Surrogate-model predictions

| Formula | Space group | System | Theory | Result |
|---|---|---|---|---|
| ZnTe | F-43m | Mo migration by the interstitial mechanism, zinc-blende, charge +4 | surrogate HSE06 | activation energy for migration 1.53 eV |
| SnO2 | - | Nb_i carrying total charge +2, rutile | ML-predicted HSE06 | rate-limiting migration barrier 1.52 eV |
| Si2N2O | Cmc21 | Mn atom at an interstitial site in charge state +3, orthorhombic | ML-estimated r2SCAN | activation energy for migration 0.58 eV |
| AlAs | F-43m | Ga interstitial in the 0 charge state, zinc-blende | ML-HSE06 | migration barrier 1.18 eV |
| InP | F-43m | +1 state of the K interstitial, zinc-blende | ML-HSE06 | hopping barrier for long-range diffusion 1.2 eV |
| GeO2 | - | O-site I with an adjacent O vacancy in charge state +1, α-quartz | estimated r2SCAN | energy barrier for diffusion (excluding formation) 3.5 eV |
| Cu2O | Pn-3m | Ge migration by the interstitial mechanism, cuprite, charge 0 | surrogate r2SCAN | diffusion barrier 0.54 eV |
| BeO | - | F substituting O and migrating via a O vacancy carrying total charge +1, wurtzite | estimated r2SCAN | migration enthalpy 4.72 eV |
| SiC | P63mc | Mn migration by the interstitial mechanism, 4H, charge +1 | ML-predicted r2SCAN | diffusion barrier 3.34 eV |
| MgO | - | +1 state of the As interstitial, rock-salt | ML-r2SCAN | rate-limiting migration barrier 1.03 eV |
| TiO2 | - | P_O bound to a nearest-neighbour O vacancy, q = -1, rutile | ML-predicted r2SCAN | diffusion barrier 2.48 eV |
| GaAs | F-43m | Ta interstitial carrying total charge +3, zinc-blende | estimated HSE06 | migration barrier 1.78 eV |
| WSe2 | P63/mmc | interstitial germanium diffusion, bulk 2H, charge +2 | ML-r2SCAN | migration barrier 1.42 eV |
| ZrO2 | P42/nmc | Te interstitial carrying total charge +2, tetragonal | ML-predicted r2SCAN | migration barrier 1.5 eV |
| WS2 | P63/mmc | Cl migration by the interstitial mechanism, bulk 2H, charge +1 | ML-HSE06 | migration energy 0.92 eV |
| In2O3 | - | +2 state of Ag in interstitial configuration, bixbyite | ML-r2SCAN | hopping barrier for long-range diffusion 0.77 eV |